Predictions of a model fitted to DFT for real and hypothetical materials.

Calculations on Ta9Co2Cu3Ag6Pd2 (space group C2/c) with ML-DFT-r2SCAN yield a transverse speed of sound of 2.08 km s⁻¹.
Calculations on Ba2IrGa7 (space group P-4m2) with ML-DFT-r2SCAN yield a transverse speed of sound of 1.94 km s⁻¹.
Calculations on Sr2Sn2SbAuOF2 (space group I4mm) with ML-DFT-r2SCAN yield a transverse speed of sound of 1.80 km s⁻¹.
Calculations on Nb3SnC2 (niobium tin carbide) (space group P63/mmc) with ML-DFT-r2SCAN yield a transverse speed of sound of 3.49 km s⁻¹.
With ML-DFT-r2SCAN, we obtain for W5B6 (tungsten boride) (space group Cmmm) a transverse speed of sound of 3.67 km s⁻¹.
Calculations on the Ir-Pd-Al-Bi compound IrPd2Al2Bi (space group I4/mmm) with ML-DFT-r2SCAN yield a transverse speed of sound of 2.02 km s⁻¹.
Calculations on TiCr6B4 (space group P-6m2) with ML-DFT-r2SCAN yield a transverse speed of sound of 5.22 km s⁻¹.
Calculations on Bi5Nb(PO4)6 (space group P1) with ML-r²SCAN+U yield a transverse speed of sound of 2.39 km s⁻¹.
With ML-DFT-r2SCAN, we obtain for the La-Ru-Pd compound LaRu5Pd2 (space group Immm) a transverse speed of sound of 2.53 km s⁻¹.
Calculations on IrInGe (iridium indium germanide) (space group P4/nmm) with ML-DFT-r2SCAN yield a transverse speed of sound of 1.62 km s⁻¹.
With ML-DFT-r2SCAN, we obtain for the Gd-Zn-Ga compound GdZnGa2 (space group Cmcm) a transverse speed of sound of 2.53 km s⁻¹.
With ML-r²SCAN+U, we obtain for MgMnTi(PO4)3 (space group P21/c) a transverse speed of sound of 4.08 km s⁻¹.